N$_{10}$H$_{10}$OS [P$\bar{1}$] | ML-r²SCAN+rVV10 shifted to the HSE06 gap | direct absorption at 589 nm: 0.0 per μm
K$_{3}$NiNp$_{2}$O$_{9}$ [P3m1] | ML-r²SCAN+U shifted to the HSE06 gap | direct absorption at 589 nm: 0.0 per μm